Estimates, from a fitted model

For each compound: ML-estimated bulk modulus B [gigapascals]; ML-estimated average atomic volume [Å³]; ML-estimated polycrystalline Young's modulus [GPa]; ML-estimated formation enthalpy [eV per atom]; ML-estimated Debye temperature [K]
Mo17O47 (P2/m): 44 13.94 92 -1.94 397
Pb(HO)2: 21 12.74 29.8 -1.02 194
Ga2S: 49 19.65 72 -0.50 303
Sr3MgCu5Bi2O12: 90 13.37 130 -1.73 371
B6Cu3KSn2: 100 13.48 170 -0.01 444
HPI: 10 25.1 17.1 -0.01 147
La1.95Pb0.05O3 (Im-3m, No. 229): 110 17.42 125 -3.66 358
Te4Ru3Cl5O10: 27 17.76 43.8 -1.02 218